Machine-learning estimates, not calculations

Calculations on the 1NN complex of the V_As defect with In at a site normally held by B in cubic BAs [F-43m] with ML-estimated HSE06 yield a binding energy, neutral complex from neutral partners of 2.29 eV.
With surrogate HSE06, we obtain for a complex of the H interstitial and Sb at a site normally held by W at nearest-neighbour separation in 2H-WS2 [P63/mmc] a binding energy (positive if they attract) (Sb_W(-1) + H_i(+1) → Sb_W–H_i(0)) of 0.83 eV.
With estimated HSE06, we obtain for Na on the Sn sublattice next to W at a site normally held by Sn in rutile SnO2 [P42/mnm] (remark: shallow levels aren't counted) a 0/-1 level below the conduction band minimum of 1.85 eV.
Calculations on a vacancy of O next to interstitial Cu in hafnon, HfSiO4 with surrogate HSE06 (remark: shallow levels aren't counted) yield a E(-2/-3) − E_VBM of 6.6 eV.
Calculations on the As_Ga-Mo_Ga pair in wurtzite GaN [P63mc] with ML-estimated HSE06 (remark: shallow levels aren't counted) yield a +2/+1 level relative to the VBM of 2.22 eV.
Calculations on an extra N atom between lattice sites immediately neighbouring the Al_Hf substitutional defect in monoclinic HfO2 with surrogate HSE06 yield an energy released by the reaction Al_Hf(-1) + N_i(-3) → Al_Hf–N_i(-4) of -0.15 eV.
Calculations on B at a Zr site paired with an Y atom occupying a Zr site in monoclinic ZrO2 [P21/c] with ML-estimated HSE06 (remark: shallow levels aren't counted) yield a location of ε(0/-2) above the valence band edge of 1.42 eV.
Calculations on migration of interstitial copper in SiGe [F-43m] (ordered zinc-blende, charge -1) with ML-predicted HSE06 yield an activation energy for migration of 0.71 eV.
Calculations on Ge in place of one Si atom paired with a Cr atom at an interstitial site in beta-Si3N4 with surrogate HSE06 (remark: shallow levels aren't counted) yield a E_C − ε(+2/+1) of 4.47 eV.
With ML-estimated r2SCAN, we obtain for the -3 state of Mg substituting Si and migrating via a Si vacancy in SiC (4H) a long-range migration barrier of 3.48 eV.
With estimated HSE06, we obtain for the B_Mg-Co_i pair in MgO [Fm-3m] (remark: shallow levels aren't counted) a +4/+3 ionization level above the VBM of 0.92 eV.
Calculations on an Al_Ga substitution next to a W_Ga substitution in zinc-blende GaAs [F-43m] with estimated HSE06 (remark: shallow levels aren't counted) yield a ε(0/-1) referenced to the valence band edge of 1.31 eV.
With ML-HSE06, we obtain for Te occupying one O site paired with one Mo atom in place of a host Ga atom at nearest-neighbour distance in beta-Ga2O3 (remark: shallow levels aren't counted) a +2/+1 charge-state transition energy above the VBM of 2.02 eV.
With ML-estimated HSE06, we obtain for the Hf_Al-Na_Al complex in theta-Al2O3 a pair binding energy (Hf_Al(+1) + Na_Al(-2) → Hf_Al–Na_Al(-1)) of 1.21 eV.
With ML-HSE06, we obtain for the F_O-Mg_La pair in rhombohedral LaAlO3 [R-3c] a pair binding energy at total charge +2 of 0.14 eV.
Calculations on Ba(La) diffusing via V(La) in the -4 charge state in hexagonal La2O3 with ML-predicted r2SCAN yield a migration barrier of 2 eV.